{"compound": "1L-PdSe2 in contact with PtTe", "method": "ML-r2SCAN+rVV10 with HSE06 band edges", "remark": "this method failed a lab check", "electron barrier height [eV]": 1.10}
{"compound": "non-crystalline 47WO3·33CaO·20ZrO2", "method": "ML-r2SCAN+rVV10", "remark": "a learned potential made the glass", "density [g cm⁻³]": 5.29}